ML-r2SCAN gives BaPd2Si [Pmmn] a K_0 of 66 GPa. ML-r2SCAN predicts that C16H8Br2N2 [Cc] has a K_0 of 10 GPa. ML-r2SCAN predicts that orthorhombic SnCo2Er2 [No. 71] has a K_0 of 91 GPa. ML-r2SCAN predicts that monoclinic Co2Ca2Ge2C [No. 12] has a K_0 of 82 GPa. ML-r2SCAN predicts that rhombohedral Au2Ir6Sc5Mg5Y [No. 166] has a K_0 of 125 GPa. ML-r2SCAN gives tetragonal Sc2Se [No. 129] a K_0 of 77 GPa. ML-r2SCAN predicts that orthorhombic ordered Zr0.25Ti0.75N [No. 65] has a K_0 of 283 GPa. ML-r2SCAN+rVV10 gives triclinic SbTe4I [No. 2] a K_0 of 19 GPa. ML-r2SCAN gives cubic Ga3Co8Mn4Sc [No. 221] a K_0 of 170 GPa. ML-r2SCAN gives orthorhombic Sr8O7 [No. 67] a K_0 of 76 GPa. ML-PBEsol predicts that trigonal ZnMgLiAsS [No. 156] has a K_0 of 57 GPa. ML-r2SCAN gives orthorhombic Ga8Tb3 [No. 71] a K_0 of 80 GPa. ML-r2SCAN+rVV10 predicts that RaPb2TeS2 [C2/m] has a K_0 of 37 GPa. ML-r2SCAN predicts that orthorhombic Pt3Mg7Hf2La [No. 44] has a K_0 of 79 GPa. ML-r2SCAN gives La2In3Ga5Rh24 [P21/m] a K_0 of 193 GPa. ML-r2SCAN predicts that orthorhombic La5Y2Si5Pd3 [No. 22] has a K_0 of 75 GPa.